Estimated by a model fitted to DFT

zinc-blende GaAs (F-43m), Be on Ga's site next to interstitial Fe; ML-predicted HSE06 (remark: shallow levels aren't counted); ε(0/−) − Ev 1.15 eV
rutile TiO2 (P42/mnm), P on O's site next to Si on Ti's site; ML-HSE06; binding energy of the complex (positive means attraction) for P_{O}⁷⁺ + Si_{Ti}⁰ -> (P_{O}-Si_{Ti})⁷⁺ 1.08 eV
rhombohedral lanthanum aluminate (#167), Hᵢ–Ga_{O} complex; estimated HSE06 (remark: shallow levels aren't counted); ε(−/2−) − Ev 4.81 eV
cubic yttrium oxide (#206), Zr_{Y}–Ag_{Y} complex; surrogate HSE06 (remark: shallow levels aren't counted); ε(+/0) − Ev 1.01 eV
MgO (Fm-3m), interstitial Cr next to interstitial H; surrogate HSE06; binding energy of the complex (positive means attraction) for Crᵢ⁺ + Hᵢ⁻ -> (Crᵢ-Hᵢ)⁰ 1.4 eV
zinc-blende CdTe (F-43m), La on Cd's site next to interstitial Ni; surrogate HSE06; binding energy of the complex (positive means attraction) for neutral defects 0.13 eV
diamond cubic Si (Fd-3m), interstitial Be next to interstitial Fe; estimated HSE06; binding energy of the complex (positive means attraction) for Fermi energy at mid-gap 0.75 eV
HfZrO4 (Pc), Si on Zr's site next to interstitial O, an ordered alloy; surrogate HSE06; binding energy of the complex (positive means attraction) for Si_{Zr}⁰ + Oᵢ²⁻ -> (Si_{Zr}-Oᵢ)²⁻ 0.88 eV
zinc-blende indium phosphide, Vac_{P}–Ti_{In} complex; estimated HSE06; binding energy of the complex (positive means attraction) for Ti_{In}⁰ + Vac_{P}⁺ -> (Ti_{In}-Vac_{P})⁺ 0.38 eV
α-alumina, Ni_{Al}–C_{Al} complex; ML-predicted HSE06 (remark: shallow levels aren't counted); ε(2+/+) − Ev 1.06 eV
zinc-blende SiGe, Hᵢ–Ta_{Si} complex, ordered alloy structure; ML-estimated HSE06; binding energy of the complex (positive means attraction) for Ta_{Si}⁺ + Hᵢ⁺ -> (Ta_{Si}-Hᵢ)²⁺ 0.02 eV
monoclinic hafnium oxide (#14), Mo_{Hf}–Li_{Hf} complex; surrogate HSE06; binding energy of the complex (positive means attraction) for Li_{Hf}³⁻ + Mo_{Hf}⁺ -> (Li_{Hf}-Mo_{Hf})²⁻ 0.97 eV